# Machine-learning estimates (not calculations)

Formula & Space group & Theory & Remark & Predicted direct band gap [eV] \\
\hline
Cu5V2Se8 (copper vanadium selenide) & No. 14 & ML-r2SCAN+U & - & 0.5 \\
KIrF6 (potassium hexafluoroiridate(V)) & No. 148 & ML-r²SCAN & - & 0.5 \\
MgGa2TeO6 & C2/c & ML-r²SCAN & - & 3.5 \\
Mn2Si3N6 & No. 15 & ML-r²SCAN & - & 0.8 \\
Bi3NaTeClO8 & No. 46 & ML-r²SCAN & - & 1.0 \\
Cs4SnI6 & R-3c & ML-r2SCAN+rVV10 & - & 3.2 \\
CuHf2O7 & P-1 & ML-r2SCAN+U+rVV10 & - & 1.0 \\
YScCr2N6 (yttrium scandium chromium nitride) & No. 15 & ML-r²SCAN & - & 1.4 \\
RhSi36S36 & P-3m1 & ML-HSE06 & - & 0.9 \\
UVO11SbSe & No. 2 & ML-r2SCAN+D4 & - & 2.4 \\
RbReO4 & Cmc21 & ML-PBE0 & - & 6.2 \\
Be2PtSe4 (beryllium platinum selenide) & No. 11 & ML-HSE06 & - & 1.2 \\
Si7Bi4Te13 & No. 2 & ML-HSE06 & - & 1.1 \\
BeO2 & Pa-3 & ML-HSE06 & - & 6.7 \\
Zn5Se4S & No. 82 & ML-HSE06 & - & 2.6 \\
Mg15Ti16RuO48 (magnesium titanium ruthenium oxide) & No. 146 & ML-r²SCAN & - & 1.3 \\
Ho2O2(SO4) (holmium oxysulfate) & No. 15 & ML-r2SCAN+rVV10 & 4f levels left out & 6.0 \\
Al3Ba2Rb3Si2Se15 & No. 14 & ML-HSE06 & - & 2.6 \\
YCa2SbO6 & No. 146 & ML-PBE0 & - & 6.5 \\
Cs2NaScCl6 (cesium sodium scandium chloride) & No. 225 & ML-HSE06 & - & 5.6 \\
CdCu2CaBa2O6 & No. 123 & ML-r2SCAN+U & - & 1.2 \\
CaCo2P2O8 & No. 15 & ML-HSE06 & - & 4.7 \\
NiAt2 & No. 122 & ML-r2SCAN+rVV10 & - & 1.0 \\
TlGa3B4O12 & No. 167 & ML-r2SCAN+rVV10 & - & 2.5 \\